Estimates, from a fitted model

Table. ML-estimated shear modulus [GPa].
YbZnSi: 42
TaMn: 120
hafnium(II) oxide: 130
Cr5SiB2: 160
P63/mmc Ti2Hf3: 46
Dy2Pb2O7: 74
Ho6InRh2: 27
Pm-3m KBaF3: 19
GdAgF4: 26
R-3c Mn0.98Mg0.01Ca0.01C0.95Si0.05O3: 48
CeAu4V2: 40
ZnBaMgSb2: 25
Cu2SiO4: 54
CeMg2: 19
ZrTaCr2P2: 120
Er3InC3: 60